Output of a DFT surrogate for possibly hypothetical materials:

compound	symmetry	theory	result
Bi2V2O7	P1	ML-r2SCAN+U	electronic permittivity 6.75
Cd2ZnSe3	I4	ML-r2SCAN	electronic permittivity 6.45
NdSeCl	P3m1	ML-r2SCAN	electronic permittivity by r2SCAN 4.93
Gd3Tl2Ga3O12	Pmma	ML-r2SCAN	electronic permittivity by r2SCAN 4.82
Ca2GeS4	I-42d	ML-r2SCAN	electronic permittivity by r2SCAN 5.16
Sb3Pb2Si3P6	Pca21	ML-r2SCAN	electronic permittivity 15.0
CaMnSiS4	Pmn21	ML-r2SCAN	electronic permittivity by r2SCAN 5.04
AcLa2Y3O9	P1	ML-HSE06	electronic permittivity 3.83
Mg3Zn3TeSe4S	Fdd2	ML-r2SCAN	electronic permittivity by r2SCAN 5.25
BaCdO2	Cmcm	ML-r2SCAN and HSE06	electronic permittivity 4.13
La6Mg3CuGeSbS16	Imma	ML-HSE06	electronic permittivity 6.92
KGe3As3	Pnma	ML-r2SCAN	electronic permittivity by r2SCAN 9.9
MgZnTeS	R3m	ML-r2SCAN	electronic permittivity by r2SCAN 5.57
CuNi2GeBO6	P1	ML-r2SCAN+U and HSE06	electronic permittivity 3.84
ScTiSbO6	P4_2nm	ML-HSE06	electronic permittivity 4.54
Rb11LiAl4F24	R-3	ML-r2SCAN	electronic permittivity 2.00
K3NaTa2P2O12	Pnma	ML-r2SCAN	electronic permittivity 3.11
ZnAl2GeN4	I-42m	ML-r2SCAN	electronic permittivity by r2SCAN 4.81
SrCd2GeS4	Cm	ML-r2SCAN	electronic permittivity by r2SCAN 6.51
Na4GdTlI6Br2	P21	ML-HSE06	electronic permittivity 3.51
C12H8Ag2N4	P-1	ML-HSE06	electronic permittivity 3.40
Li2Ca2US6	C2/m	ML-r2SCAN	electronic permittivity by r2SCAN 5.36
Hf2TiNb3Cr3O18	P4_2nm	ML-r2SCAN+U and HSE06	electronic permittivity 5.23
Be3H2F4	Pc	ML-HSE06	electronic permittivity 1.96
Cd6OS5	P-4m2	ML-r2SCAN	electronic permittivity 5.63
Ca3MgTe4	Pm-3m	ML-HSEsol	electronic permittivity 6.58
Ag3VTe4	P-43m	ML-r2SCAN	electronic permittivity by r2SCAN 8.1
K2TiSi3O9	P63/m	ML-r2SCAN	electronic permittivity by r2SCAN 2.97
AgFeF5	C2/c	ML-PBEsol+U	electronic permittivity 3.54
InZr3N5	P-1	ML-r2SCAN	electronic permittivity by r2SCAN 8.7
C17Se12	P1	ML-r2SCAN	electronic permittivity by r2SCAN 5.59
Sr3SnNiSe6	R-3c	ML-HSE06	electronic permittivity 7.01